Machine-learning estimates, not calculations

With ML-HSE, we obtain for O on In's site next to interstitial Co in bixbyite In2O3 (Ia-3) (remark: shallow levels aren't counted) an ε(+1/0) − Ev of 2.17 eV. Calculations on a substitutional Re impurity at the Ga site adjacent to a substitutional Al impurity at the Ga site (ReGa–AlGa) in α-gallium nitride with surrogate HSE (remark: shallow levels aren't counted) yield an ε(+3/+2) − Ev of 0.62 eV. Calculations on Zr on Hf's site next to interstitial Mn in HfO2 (Pca21) with surrogate HSE (remark: shallow levels aren't counted) yield an ε(+1/0) − Ev of 3.65 eV. With surrogate HSE, we obtain for a substitutional B impurity at the Si site adjacent to a substitutional Au impurity at the C site (BSi–AuC) in 4H-silicon carbide (remark: shallow levels aren't counted) an ε(0/-1) − Ev of 1.63 eV. With ML-HSE, we obtain for a Zr monovacancy adjacent to a substitutional La impurity at the Zr site (VZr–LaZr) in monoclinic zirconia (P2₁/c, No. 14) (remark: shallow levels aren't counted) an ε(0/-1) − Ev of 1.17 eV. With ML-predicted HSE, we obtain for La on Al's site next to Li on Al's site in alpha-Al2O3 (R-3c) (remark: shallow levels aren't counted) an ε(-1/-2) − Ev of 2.11 eV. With estimated HSE, we obtain for Cd on Si's site next to Mg on Si's site in α-quartz SiO2 (P3221) (remark: shallow levels aren't counted) an ε(-1/-2) − Ev of 3.59 eV. With ML-HSE, we obtain for a substitutional Te impurity at the N site adjacent to a substitutional C impurity at the N site (TeN–CN) in wurtzite aluminum nitride (remark: shallow levels aren't counted) an ε(+4/+3) − Ev of 0.11 eV. With ML-estimated HSE, we obtain for a substitutional S impurity at the O site adjacent to a substitutional N impurity at the O site (SO–NO) in rhombohedral perovskite lanthanum aluminate (remark: shallow levels aren't counted) an ε(+2/+1) − Ev of 1.78 eV. Calculations on N on Si's site next to interstitial Li in diamond cubic Si (Fd-3m) with ML-estimated HSE (remark: shallow levels aren't counted) yield an ε(+1/0) − Ev of 0.01 eV. With ML-estimated HSE, we obtain for K at an interstitial site adjacent to a substitutional Hf impurity at the Si site (Kᵢ–Hf_Si) in β-silicon nitride (remark: shallow levels aren't counted) an ε(+1/0) − Ev of 4.01 eV.